At the ML-r2SCAN+rVV10 level, Cs6Sr5IBrF14 (P2_1) shows a formation enthalpy of -3.49 eV per atom.
At the ML-r2SCAN level, a neutral vacant silicon site (Va_Si) in Sc2SiS (Cmcm) (Si-rich) shows a defect formation energy of 2.44 eV.
At the ML-r2SCAN level, C5H13N3O3 (P-1) shows a low-frequency dielectric constant of 4.03.
According to ML-r2SCAN, a dilute Co solute in Pd (Fm-3m) has a heat of solution with respect to the pure elemental solute of -0.13 eV.
According to ML-r2SCAN, the (101) surface of Ba2YCu5Se6 (C2/m) (from the bulk band edges) has an ionisation energy of 4.19 eV.
At the ML-r2SCAN level, SeMoO6 (P-1) shows a low-frequency dielectric constant of 32.0.
According to ML-HSE06, chlorine at the oxygen position (Cl_O) in ZrO2 (Pca2_1) (remark: further charges may be stable) has a (0/-) charge transition level above the VBM of 5.10 eV.
At the ML-r2SCAN+U level, Na3MnGa3O8 (R-3m) shows an effective mass of a hole (m*_h) of 2.97 m0.
At the ML-r2SCAN+rVV10 level, amorphous Hf47Al24Zr19Ti10 oxide (remark: a learned potential made the glass) shows a Young's modulus of 146 GPa.
According to ML-r2SCAN with HSE06 band edges, V2Ga5 deposited on H-terminated diamond (110) (remark: this method failed a lab check) has an electron injection barrier of 4.91 eV.
According to ML-r2SCAN+U, Cs3NiO2(O2) (P2_1/c) has an average electron effective mass of 25.2 m0.
At the ML-r2SCAN level, Y3Ni2Rh4 (P-1) shows a shear modulus of 53 GPa.
According to ML-r2SCAN with hybrid band edges, a GaN channel with an a-Hf0.9Si0.1O2 dielectric (remark: a learned potential made the glass; this method failed a lab check) has a CBO (insulator relative to the semiconductor) of 2.10 eV.
According to ML-HSE06, the (001) facet of BAsS4 (I222) (from the bulk band edges) has an ionisation energy of 6.53 eV.
At the ML-r2SCAN+rVV10 level, Sc3GaTe6 (Cmc2_1) shows an isotropic average of the lattice thermal conductivity tensor at room temperature without isotopic disorder (phonon Boltzmann equation, r2SCAN meta-GGA) of 1.37 W/mK.
At the ML-HSE06 level, Li on Mg's site in AgMg2AlSe4 (I-42m) (remark: further charges may be stable) shows a (0/-) charge transition level above the VBM of 0.45 eV.
According to ML-r2SCAN+rVV10, amorphous B29Zr32Cu29H10 at 2.204 g/cm³ (remark: a learned potential made the glass) has a formation energy E_f of -0.19 eV per atom.
According to ML-r2SCAN+rVV10, Ga(010) on ReB2(11−20) (rhenium diboride structure) (remark: this method failed a lab check) has an interface separation energy of 3.27 J/m2.
At the ML-HSE06 level, a vacant sulfur site (Va_S) in Ca2HfS4 (Pbam) (remark: further charges may be stable) shows a (+/0) charge transition level above the VBM of 2.41 eV.
According to ML-r2SCAN, the (212) surface of Y3ScAu4 (P4/mmm) has a work function Φ of 3.27 eV.
According to ML-HSE06, ZnAsS2 (C2/m) has a predicted bandgap energy of 0.87 eV.
According to ML-HSE06, BaLi2Se2 (C2/c) has a predicted bandgap energy of 3.28 eV.
At the ML-r2SCAN+rVV10 with HSE06 band edges level, the CuPd (110)/litharge-structured PbO (001) interface shows an electron injection barrier of 0.82 eV.
At the ML-r2SCAN+rVV10 with HSE06 band edges level, a film of Ba3In2O6 (001) on AgGaTe2 (110) shows a valence band offset ΔE_v (positive if lower in the substrate) of -1.66 eV.